{"compound": "I4/mcm CuAl2(101) on Fd-3m MgAl2O4(100)", "method": "ML-r2SCAN+rVV10 with HSE06 band edges", "remark": "this method failed a lab check", "barrier height Φ_Bn [eV]": 2.69}
{"compound": "AlGa₂Ir₂ (01-11) surface", "space_group": "P-3m1", "method": "ML-r2SCAN meta-GGA", "specific surface energy [J/m2]": 1.42}
{"compound": "arsenene monolayer in contact with TiSe₂", "method": "ML-r2SCAN+rVV10 with HSE06 band edges", "remark": "this method failed a lab check", "barrier height Φ_Bn [eV]": 1.67}
{"compound": "titanium dioxide", "space_group": "Pbca", "system": "Ta on the Ti site (Ta_Ti), at the allowed chemical potentials that minimize its formation energy", "method": "ML-r2SCAN with HSE06 band edges", "remark": "further charges may be stable", "formation energy for E_F in the middle of the band gap [eV]": -1.38}
{"compound": "amorphous Si₅Se₁₀S₈₅", "method": "an ML model of a learned potential", "density [g/cm^3]": 2.13}
{"compound": "In0.5625Al0.0625Ga0.375As/In0.625Ga0.375As on InAs(110)", "method": "ML-HSE06 + spin-orbit coupling", "remark": "this method failed a lab check", "VBM of the first layer relative to the second layer [eV]": -0.02}
{"compound": "Rh(111) on Sr2TiO4(001) (K2NiF4 structure)", "method": "ML-r2SCAN+rVV10 with HSE06 band edges", "barrier height Φ_Bn [eV]": 1.08}
{"compound": "La₅SeTa₃", "space_group": "I4/mmm", "method": "ML-r2SCAN meta-GGA", "bulk modulus K [GPa]": 50.8}
{"compound": "Ca2Al3Ag14Pt21Au8", "space_group": "P-3m1", "method": "ML-r2SCAN meta-GGA", "shear modulus of elasticity [GPa]": 44.9}
{"compound": "CaZrO₃/SrHfO₃ heterojunction on Ba₀.₅Ca₀.₅ZrO₃(001)", "method": "an ML model of a dielectric-dependent hybrid + spin-orbit coupling", "remark": "this method failed a lab check", "VBM of the first layer relative to the second layer [eV]": 0.09}
{"compound": "CsMnSe₃Tb", "space_group": "Cmcm", "method": "ML-r2SCAN+rVV10 and HSE06", "ε(0)": 9.8}
{"compound": "ClHf₅O₂₉YZr₉", "space_group": "Pmmn", "method": "ML-HSE06 hybrid DFT", "predicted electronic band gap [eV]": 4.96}